amorphous Ag36Zn34Nb18Sn12 oxide; ML-r2SCAN with HSE06's shift (remark: a learned potential made the glass; this method failed a lab check); estimated Tauc optical gap 2.73 eV
Si0.62Y0.38O0.724N0.724 glass; ML-r2SCAN with HSE06's shift (remark: a learned potential made the glass; this method failed a lab check); estimated Tauc optical gap 4.44 eV
(HfO2)0.582(Ta2O5)0.241(Al2O3)0.177 glass; ML-r2SCAN with HSE06's shift (remark: a learned potential made the glass; this method failed a lab check); estimated Tauc optical gap 4.94 eV
(Bi2O3)0.546(SiO2)0.319(Nb2O5)0.134 glass; ML-r2SCAN with HSE06's shift (remark: a learned potential made the glass; this method failed a lab check); estimated Tauc optical gap 3.68 eV
amorphous Si19Ga23Te58; ML-r2SCAN with HSE06's shift (remark: a learned potential made the glass; this method failed a lab check); estimated Tauc optical gap 1.11 eV
amorphous Fe73Y27 oxynitride with 33% N; ML-r2SCAN with HSE06's shift (remark: a learned potential made the glass; this method failed a lab check); estimated Tauc optical gap 3.21 eV
(La2O3)0.471(ZrO2)0.368(HfO2)0.162 glass; ML-r2SCAN with HSE06's shift (remark: a learned potential made the glass; this method failed a lab check); estimated Tauc optical gap 5.17 eV
Te50S50 glass (at.%); ML-r2SCAN with HSE06's shift (remark: a learned potential made the glass; this method failed a lab check); estimated Tauc optical gap 0.77 eV
(ZnO)0.515(WO3)0.287(Ga2O3)0.138(Al2O3)0.06 glass; ML-r2SCAN with HSE06's shift (remark: a learned potential made the glass; this method failed a lab check); estimated Tauc optical gap 4.07 eV
amorphous La74Si26 oxynitride with 45% N; ML-r2SCAN with HSE06's shift (remark: a learned potential made the glass; this method failed a lab check); estimated Tauc optical gap 3.22 eV
Ga41As36Se23 glass; ML-r2SCAN with HSE06's shift (remark: a learned potential made the glass; this method failed a lab check); estimated Tauc optical gap 1.19 eV
Si0.91Hf0.09O1.333N0.444 glass; ML-r2SCAN with HSE06's shift (remark: a learned potential made the glass; this method failed a lab check); estimated Tauc optical gap 4.91 eV
(MgO)0.46(SiO2)0.4(SrO)0.14 glass; ML-r2SCAN with HSE06's shift (remark: a learned potential made the glass; this method failed a lab check); estimated Tauc optical gap 5.68 eV
amorphous Ge8S86Te6; ML-r2SCAN with HSE06's shift (remark: a learned potential made the glass; this method failed a lab check); estimated Tauc optical gap 2.00 eV
amorphous Hf83Ge17 oxide; ML-r2SCAN with HSE06's shift (remark: a learned potential made the glass; this method failed a lab check); estimated Tauc optical gap 5.33 eV
Al19Te30S51 glass; ML-r2SCAN with HSE06's shift (remark: a learned potential made the glass; this method failed a lab check); estimated Tauc optical gap 0.87 eV
(SnO2)0.837(La2O3)0.163 glass; ML-r2SCAN with HSE06's shift (remark: a learned potential made the glass; this method failed a lab check); estimated Tauc optical gap 3.03 eV
amorphous As17Ga9Si5Se69; ML-r2SCAN with HSE06's shift (remark: a learned potential made the glass; this method failed a lab check); estimated Tauc optical gap 1.56 eV
Sb11P19Se70 glass; ML-r2SCAN with HSE06's shift (remark: a learned potential made the glass; this method failed a lab check); estimated Tauc optical gap 1.47 eV
B11Se89 glass; ML-r2SCAN with HSE06's shift (remark: a learned potential made the glass; this method failed a lab check); estimated Tauc optical gap 1.54 eV
(TiO2)0.61(MgO)0.23(SrO)0.16 glass; ML-r2SCAN with HSE06's shift (remark: a learned potential made the glass; this method failed a lab check); estimated Tauc optical gap 4.35 eV
Si9Te91 glass; ML-r2SCAN with HSE06's shift (remark: a learned potential made the glass; this method failed a lab check); estimated Tauc optical gap 0.59 eV
Si0.71Al0.29O1.443N0.275 glass; ML-r2SCAN with HSE06's shift (remark: a learned potential made the glass; this method failed a lab check); estimated Tauc optical gap 5.98 eV
Y0.67Hf0.33O1.032N0.422 glass; ML-r2SCAN with HSE06's shift (remark: a learned potential made the glass; this method failed a lab check); estimated Tauc optical gap 3.56 eV
(MgO)0.56(SiO2)0.44 glass; ML-r2SCAN with HSE06's shift (remark: a learned potential made the glass; this method failed a lab check); estimated Tauc optical gap 5.68 eV
amorphous Zr47Al31Hf11Y11 oxynitride with 22% N; ML-r2SCAN with HSE06's shift (remark: a learned potential made the glass; this method failed a lab check); estimated Tauc optical gap 3.84 eV
amorphous Ta71La18Al11 oxide; ML-r2SCAN with HSE06's shift (remark: a learned potential made the glass; this method failed a lab check); estimated Tauc optical gap 4.82 eV
Ge44Sb17Te39 glass; ML-r2SCAN with HSE06's shift (remark: a learned potential made the glass; this method failed a lab check); estimated Tauc optical gap 0.33 eV
W33Se51S16 glass; ML-r2SCAN with HSE06's shift (remark: a learned potential made the glass; this method failed a lab check); estimated Tauc optical gap 1.97 eV
Sn16Ge21Sb50S13 glass; ML-r2SCAN with HSE06's shift (remark: a learned potential made the glass; this method failed a lab check); estimated Tauc optical gap 0.27 eV
amorphous Ge37As27Se36; ML-r2SCAN with HSE06's shift (remark: a learned potential made the glass; this method failed a lab check); estimated Tauc optical gap 0.83 eV
Si0.94B0.06O1.457N0.342 glass; ML-r2SCAN with HSE06's shift (remark: a learned potential made the glass; this method failed a lab check); estimated Tauc optical gap 5.85 eV